ML-DFT-r2SCAN predicts that the (Pt_Tl + Tl_Pt) defect complex in Pt5Tl2 [R-3m, #166] (charge: 0) has an energy to exchange two nearby atoms of 1.27 eV.